Surrogate-model predictions

According to estimated HSE06, the nearest-neighbour configuration of an interstitial Cu atom and a single Te atom replacing Se in zinc-blende ZnSe has a fixed-charge binding energy for Te_Se(0) + Cu_i(-1) → Te_Se–Cu_i(-1) of 0.27 eV.

At the ML-HSE06 level, As substituting for O directly beside Al substituting for Sc in bixbyite Sc2O3 shows a neutral binding energy of 1 eV.

According to surrogate HSE06, interstitial beryllium paired with an O_i interstitial in wurtzite ZnO has a complex binding energy with E_F at mid-gap of 0.41 eV.

At the estimated HSE06 level, the nearest-neighbour configuration of In on the Al sublattice and Ti substituting for Al in wurtzite AlN shows a binding energy evaluated at the valence band's top of 0.02 eV.

At the ML-predicted HSE06 level, aluminum substituting for titanium next to a nickel interstitial in anatase TiO2 shows a binding energy associated with Al_Ti(-1) + Ni_i(+1) → Al_Ti–Ni_i(0) of 0.39 eV.

At the estimated HSE06 level, B at a site normally held by As next to a single Na atom replacing B in zinc-blende BAs shows a binding energy at E_F = the conduction band's bottom of -0.59 eV.

According to surrogate HSE06, the Te_O substitutional defect next to one Te atom in place of a host O atom in θ-Al2O3 has a binding energy of the pair in charge state +2 of 1.36 eV.

According to ML-estimated HSE06, Si on the Hf sublattice paired with a single Na atom replacing Hf at nearest-neighbour distance in polar orthorhombic HfO2 (Pca21) has a binding energy evaluated at the host's own trapped hole's level of 0.42 eV.

According to surrogate HSE06, an indium atom occupying a zinc site next to a vacancy on the indium site in InGaZnO4 (P2/m) (an ordered alloy) has a neutral binding energy of 1.91 eV.

According to ML-predicted HSE06, an extra, interstitial Ni atom beside P at a Si site in silicon has a complex binding energy, P_Si(+1) + Ni_i(0) → P_Si–Ni_i(+1) of -0.08 eV.

According to surrogate HSE06, the 1NN complex of substitutional Sb on the C site with substitutional P on the C site in diamond (C) has a charge-conserving binding energy for P_C(+1) + Sb_C(+1) → P_C–Sb_C(+2) of -3.35 eV.

At the ML-HSE06 level, the P_B-H_i complex in cubic BN shows a binding energy (positive if they attract) (P_B(+2) + H_i(+1) → P_B–H_i(+3)) of -1.27 eV.

At the ML-HSE06 level, a nearest-neighbor pair of Zr replacing an O atom and Ti on the Zr site in monoclinic ZrO2 shows a binding energy of the neutral pair of 1.79 eV.

At the ML-predicted HSE06 level, Ti on Ge's site next to interstitial N in argutite (GeO2) shows a complex binding energy with E_F at mid-gap of 0.31 eV.

At the ML-estimated HSE06 level, the Hf_Si-V_Si pair in β-Si3N4 shows an energy released by the reaction Hf_Si(0) + v_Si(-1) → Hf_Si–v_Si(-1) of 1.49 eV.

At the ML-predicted HSE06 level, a Na atom at an interstitial site beside substitutional Ba on the Si sublattice in SiGe, ordered as zinc blende (the real alloy is random) shows a binding energy (positive if they attract) (Fermi level at the valence band's top) of 0.47 eV.

At the ML-estimated HSE06 level, the C_O-Cd_Ga complex in β-Ga2O3 (C2/m) shows a binding energy at E_F = the host's own trapped hole's level of 3.46 eV.

According to estimated HSE06, Sc on Zr's site next to W on Hf's site in HfZrO4 (Pc) (an ordered alloy) has a pair binding energy for a Fermi level at mid-gap of 0.48 eV.

According to ML-predicted HSE06, La in place of one Mg atom next to an extra, interstitial H atom in MgO (Fm-3m) has a pair binding energy at total charge +2 of -0.36 eV.

According to ML-predicted HSE06, one Ge atom in place of a host W atom with Cd substituting for W as its nearest neighbour in bulk 2H-WS2 has a binding energy for Cd_W(-1) + Ge_W(0) → Cd_W–Ge_W(-1) of 0.36 eV.

At the ML-estimated HSE06 level, Nb substituting for Al paired with a N atom at an interstitial site in B3 AlAs shows a binding energy (positive if they attract) (Nb_Al(+1) + N_i(-1) → Nb_Al–N_i(0)) of 1.05 eV.

According to surrogate HSE06, the As_Ga substitutional defect immediately neighbouring a single La atom replacing Ga in zinc-blende GaAs (F-43m) has a binding energy evaluated at mid-gap of 0.17 eV.

At the surrogate HSE06 level, Si on N's site next to Zr on Ga's site in wurtzite GaN shows a binding energy for Si_N(-1) + Zr_Ga(+1) → Si_N–Zr_Ga(0) of 0.45 eV.

At the ML-estimated HSE06 level, one Ni atom in place of a host In atom in the first coordination shell of the V_In defect in CuAu-I ordered InGaAs2 (P-4m2) (an ordered alloy) shows a E_B (neutral) of 0.35 eV.